These calculated values have been blurred a little, so none is exact.

The table lists the approximate r2SCAN transition level above valence band (-2/-3) for Re on Mo's site next to a vacancy of Mo in 2H-MoS2 (P63/mmc) (remark: Re_Mo–v_Mo(-3) may not be converged; at or just beyond a band edge in HSE06) as about 0.9 eV.
Applied to N on O's site next to interstitial Cu in monoclinic HfO2 (P21/c), approximate HSE06 gives the transition level above valence band (+1/0) as 2.3 eV.
Method: approximate PBE0; property: transition level above valence band (+1/0); structure: a substitutional sulfur impurity at the nitrogen site in aluminum nitride; value: 5.67 eV.
In this work, the transition level above valence band (0/-1) for a substitutional silicon impurity at the aluminum site neighboring a lanthanum vacancy defect in rhombohedral lanthanum aluminate (#167) (remark: the host may rearrange around Si_Al–v_La(0)) at the approximate PBE0 level is about 1.1 eV.
Next is Si on Zr's site in monoclinic ZrO2 (P21/c) (remark: some electrons of Si_Zr(-2) may be the host's own), where approximate HSE06 puts the transition level above valence band (-1/-2) at about 4.6 eV.
Estimated transition level above valence band (-3/-4) for a substitutional carbon impurity at the silicon site neighboring a substitutional hafnium impurity at the silicon site in beta-silicon nitride (remark: some electrons of C_Si–Hf_Si(-4) may be the host's own; C_Si–Hf_Si(-4) may not be converged) (approximate r2SCAN): 4.7 eV.
Entry for F on O's site next to a vacancy of Si in Si2N2O (Cmc21): approximate HSE06 transition level above valence band (-1/-2) = 2.71 eV.
Question: For N on O's site next to Si on Hf's site in HfZrO4 (Pc, an ordered alloy) (remark: N_O–Si_Hf(+4) has rearranged away from the named sites), what is the transition level above valence band (+4/+3) in approximate r2SCAN? Answer: 0.73 eV.
Question: For an oxygen divacancy in ferroelectric orthorhombic hafnium oxide, what is the transition level above valence band (+2/+1) in approximate HSE06? Answer: 4.15 eV.
If you need the transition level above valence band (+2/+1) for a substitutional calcium impurity at the aluminum site neighboring a substitutional zirconium impurity at the aluminum site in α-alumina, approximate r2SCAN gives about -0.2 eV.
In the approximate PBE0 description of a substitutional phosphorus impurity at the silicon site neighboring a substitutional phosphorus impurity at the silicon site in zirconium silicate (#141), the transition level above valence band (+2/0) is 6.10 eV.
